Output of a DFT surrogate for known or invented materials (not simulated directly):

As2Si (space group #55), Pt replacing As (Pt_As) by ML-DD-RSH-CAM (remark: further charges may be stable) -> trap level Et − Ev (0/1-) 0.90 eV
B9H11N2OSi (space group #2) by ML-r2SCAN+rVV10 -> ΔHf -0.30 eV/atom
Sb (space group #166), isolated Ge solute atom by ML-r2SCAN+rVV10 -> ΔH_sol (elemental solute reference) 0.27 eV
Ag3VSe2O2 (space group Cmm2) by ML-r2SCAN+rVV10 -> electron effective mass m* 3.1 m0